At the ML-r²SCAN with HSE06 band edges level, the Si(100)/ScPd₂Ga interface, with interfacial O (remark: this method failed a lab check) shows a barrier height ΦBn of 0.34 eV. According to ML-DFT (r2SCAN), Hf₂CdB₃ [P-3m1] has a bare plasma frequency ωpl of 3.99 eV. According to ML-hybrid DFT (HSE06), a Zr substitutional on Y in YNbO₄ [I4₁/a] (remark: further charges may be stable) has an ε(+1/0) − Ev of 4.48 eV. According to ML-r²SCAN+rVV10 with HSE06 band edges, KO(110) on top of Ge(110), coincidence cell 2 has a valence band offset (KO relative to Ge) of -2.10 eV.